ML-HSE06+SOC gives Al0.625Ga0.375As0.8125Sb0.1875/Hg0.375Zn0.4375Cd0.1875S on GaAs(110) (remark: this method failed a lab check) a band offset VBM(Al0.625Ga0.375As0.8125Sb0.1875) − VBM(Hg0.375Zn0.4375Cd0.1875S) of 1.18 eV.